{"compound": "TlFeF₄", "space_group": "Imma", "method": "ML-r2SCAN+U shifted to the HSE06 gap", "refractive index along the c axis at 589 nm": 1.75}
{"compound": "BaBeAsH", "space_group": "P3m1", "method": "ML-r2SCAN shifted to the HSE06 gap", "refractive index along the c axis at 589 nm": 2.97}
{"compound": "ordered Cs₀.₅Na₀.₅Te₂", "space_group": "P4/ncc", "method": "ML-r2SCAN+rVV10 shifted to the HSE06 gap", "refractive index along the c axis at 589 nm": 3.43}
{"compound": "Na₃Ga₃As₄", "space_group": "Pnna", "method": "ML-r2SCAN+rVV10 shifted to the HSE06 gap", "refractive index along the c axis at 589 nm": 3.70}
{"compound": "LiCa₇NpGa₆O₂₀", "space_group": "P2/m", "method": "ML-r2SCAN shifted to the HSE06 gap + spin-orbit coupling", "refractive index along the c axis at 589 nm": 2.00}
{"compound": "Li8P2Se", "space_group": "Immm", "method": "ML-r2SCAN shifted to the HSE06 gap", "refractive index along the c axis at 589 nm": 2.63}
{"compound": "HgIn₂S₄", "space_group": "I4̄2m", "method": "ML-r2SCAN shifted to the HSE06 gap", "refractive index along the c axis at 589 nm": 2.68}
{"compound": "Na₂CeCl₄F₂", "space_group": "Fmmm", "method": "ML-r2SCAN+U+rVV10 shifted to the HSE06 gap", "refractive index along the c axis at 589 nm": 1.79}